Surrogate-model predictions

ML-estimated r2SCAN+rVV10 gives MgO(100) [Fm-3m] deposited on FeSe2(101) [Pnnm] a work of separation (WoS) of 0.45 J/m^2.